Machine-learning estimates, not calculations

Q: What does surrogate HSE06 give for the B_Hf-P_O pair in HfO2 (Pca21) (remark: shallow levels aren't counted)?
A: The transition level above valence band (+6/+4) is 1.4 eV.